Estimates, from a fitted model

# ML-estimated band gap [electron volts]; ML-estimated mean atomic volume [Å^3]; ML-estimated elastic modulus [gigapascals]
SmAg3Br6 | 2.69 28.5 19.8
K2GeO2 (space group P212121) | 3.42 20.1 39.5
Cs2Ca3As4 | 0.98 31.7 39.2
Na3YSi3O9 | 6.44 13.35 96
HfSn3I10 | 1.93 40.4 18.5
Nb3Ta0.5P0.5Se2O12 | 3.25 14.33 98
tribarium diantimonide (Ba3Sb2) | 0.81 42.0 37.8
CsFeS1.9O0.1 | 1.31 28.5 29.2